Surrogate-model predictions

α-alumina, Ta–Ti defect pair (Ta_Al–Ti_Al) | estimated HSE | complex binding energy (positive means attraction) for Ta_Al^{×} + Ti_Al^{×} → (Ta_Al-Ti_Al)^{×} 1.16 eV
ferroelectric orthorhombic hafnium oxide, Ba–La defect pair (Ba_Hf–La_Hf) | ML-estimated HSE | complex binding energy (positive means attraction) for Ba_Hf^{•} + La_Hf′ → (Ba_Hf-La_Hf)^{×} 0.41 eV
GaN (gallium nitride), Cl–Si defect pair (Cl_N–Si_Ga) | estimated HSE | complex binding energy (positive means attraction) for Fermi level at the conduction band minimum 0.13 eV
3C-silicon carbide (F-43m, #216), Cl–K defect pair (Cl_Si–K_i) | estimated HSE | complex binding energy (positive means attraction) for Cl_Si^{×} + K_i^{•} → (Cl_Si-K_i)^{•} 0.92 eV
monoclinic zirconia, Hf–Co defect pair (Hf_Zr–Co_i) | surrogate HSE | complex binding energy (positive means attraction) for neutral pair from neutral constituents 0.04 eV
AlN (aluminum nitride), Ca–Ga defect pair (Ca_Al–Ga_N) | surrogate HSE | complex binding energy (positive means attraction) for Ca_Al′ + Ga_N^{••} → (Ca_Al-Ga_N)^{•} 2.03 eV
β-Si3N4 (P63/m), B on Si's site next to Sn on Si's site | estimated HSE (remark: shallow levels aren't counted) | charge-state transition level (−1/0) referenced to the VBM 0.9 eV